Machine-learning estimates, not calculations

surrogate HSE06 run on zinc-blende GaAs in F-43m, gallium vacancy beside yttrium in place of one gallium atom finished: binding energy of the -3 complex = 0.32 eV
estimated HSE06 run on zinc-blende GaSb in F-43m, Na_Ga-Si_Sb pair finished: association energy for Na_Ga(0) + Si_Sb(-1) + h⁺ → Na_Ga–Si_Sb(0) = 0.4 eV
ML-HSE06 run on AlN in P63mc, interstitially diffusing Cr in the +2 charge state, wurtzite finished: migration enthalpy = 2.4 eV
ML-HSE06 run on monoclinic HfO2, Br occupying one O site in the first coordination shell of an interstitial Ni atom (remark: shallow levels aren't counted) finished: transition level above valence band (0/-1) = 5.01 eV
estimated r2SCAN run on CdTe in F-43m, zirconium hopping via vacancies, zinc-blende, on Cd's site, paired with a vacancy of Cd, charge -2 finished: migration barrier = 1.41 eV
surrogate HSE06 run on monoclinic Ga2O3, Ti substituting for Ga and the Mo-on-Ga substitution side by side finished: complex binding energy for total charge +1 = 0.06 eV
ML-predicted r2SCAN run on NiSi2, Sn on the Ni site paired with a Ni vacancy, fluorite-type finished: migration barrier = 3.64 eV
estimated HSE06 run on zinc-blende SiGe in F-43m, nearest-neighbour configuration of one O atom in an interstitial position and In substituting for Ge, an ordered alloy finished: fixed-charge binding energy (q = -1) = 0 eV